# Surrogate-model predictions for materials that may not exist

We ran ML-DFT (r2SCAN) on the (011) surface of C5H13NO [P212121] and found that its surface energy is 0.1 J/m2.